# Estimates from a network trained on simulations (not simulated directly)

crystal  space group  case  method  remark  result
lanthanum chromium oxide (La2CrO6)  #15  (310) surface, from the bulk band edges  ML-DFT-r2SCAN  -  ionization potential 6.6 eV
copper zinc oxide (Cu4ZnO3)  #10  (001) surface  ML-RPBE  -  RPBE-calculated hydrogen adsorption energy ΔE_H* 0.3 eV
junction between InAlP (In content 93.75%) and AlGaSb (Al content 37.5%) (substrate: AlAs(001))  -  -  ML-HSE06+SOC  this method failed a lab check  hole barrier from In0.9375Al0.0625P into Al0.375Ga0.625Sb -1.3 eV
Si covered by amorphous Al0.5Ca0.5O0.91N0.23  -  -  ML-r2SCAN with hybrid band edges  a learned potential made the glass; this method failed a lab check  electron barrier from Si into Al0.5Ca0.5O0.91N0.23 1.3 eV
uranyl molybdate  #75  -  ML-r2SCAN+U  without LO-TO splitting  highest-frequency Γ mode without LO–TO splitting 981 cm^-1
CuBGeS4  #82  point defect Y_Cu  ML-DFT-HSE06  further charges may be stable  E(+1/0) - E_VBM 1.6 eV
Sc6TmSe5  C2/m  -  ML-r2SCAN, from the Fermi surface  -  mean plasma energy ħω_p 3.0 eV
SrZr0.75Ti0.25O3/LaScO3 on SrSnO3(001)  -  -  an ML model of a dielectric-dependent hybrid+SOC  this method failed a lab check  hole barrier from SrZr0.75Ti0.25O3 into LaScO3 -0.2 eV